Values estimated by a neural network for materials that may not exist:

We ran ML-HSE06 on C on O's site in Ca3ZrSi2O9 [P21/c] (remark: further charges may be stable) and found that its transition level above valence band (+1/0) is 2.84 eV.
We ran ML-r2SCAN+U on dinickel trioxide (Ni<sub>2</sub>O<sub>3</sub>) [C2/m] and found that its mean electron effective mass is 1.32 electron masses.
When GaY<sub>31</sub>N<sub>32</sub> [Imm2] is calculated with ML-HSE06+D3, the estimated band gap is 1.27 eV.
When the In<sub>0.25</sub>Ga<sub>0.75</sub>As<sub>0.25</sub>P<sub>0.75</sub>/GaP interface, coherently strained to (110)-oriented GaP is calculated with ML-HSE06 with spin–orbit coupling (remark: this method failed a lab check), the electron barrier from the first layer into the second is 0.29 eV.
We ran ML-r²SCAN on a (010) slab of Ca<sub>12</sub>Sn<sub>2</sub>HN<sub>5</sub> [Iba2] and found that its surface energy is 0.82 J/m².
When the (01-18) surface of La4P3 [R-3m] is calculated with ML-r²SCAN, the surface energy is 0.68 J/m².
We ran ML-r2SCAN+rVV10 on AgIn3TeSe4 [P1] and found that its formation energy is -0.54 eV per atom.
We ran ML-r²SCAN on ZnH<sub>2</sub>S<sub>2</sub>O<sub>8</sub> [P2<sub>1</sub>/c] (evaluated at temperature T = 300 K) and found that its isotopically pure lattice thermal conductivity is 1.43 W/(m K).
We ran ML-r2SCAN+rVV10 with HSE06 band edges on monolayer MoTe2 on AuAl2(111) (remark: this method failed a lab check) and found that its electron barrier is 0.54 eV.
We ran ML-r²SCAN on La<sub>2</sub>Y<sub>2</sub>TiTeO [P4mm] and found that its formation energy is -1.36 eV per atom.
When ZrPdAl [Amm2] is calculated with ML-r²SCAN, the estimated band gap is 0.00 eV.
When a (311) slab of Y<sub>14</sub>CoGe [Cmmm] is calculated with ML-r²SCAN, the surface energy is 1.00 J/m².
When Na<sub>3</sub>Mg(CO<sub>3</sub>)<sub>2</sub>F [Fd-3] is calculated with ML-r²SCAN, the mean electron effective mass is 0.62 electron masses.
When tantalum niobium zirconium lanthanum oxide glass (Ta<sub>0.65</sub>Nb<sub>0.15</sub>Zr<sub>0.16</sub>La<sub>0.04</sub>O<sub>2.38</sub>) is calculated with ML-r2SCAN with HSE06's shift (remark: a learned potential made the glass; this method failed a lab check), the estimated Tauc gap is 4.51 eV.
We ran ML-r²SCAN on the (001) surface of NaNi28Li22Ga5 [C2/m] and found that its adsorption energy of H2O by r2SCAN is -0.67 eV.
When C at an interstitial site (C<sub>i</sub>) in Bi<sub>2</sub>MoO<sub>6</sub> [Aea2] is calculated with an ML model of the study of a defect (r2SCAN, against HSE06's band edges, with one trapped carrier's self-interaction removed) (remark: further charges may be stable), the defect's formation energy in mid-gap, under the growth that favours it is -0.50 eV.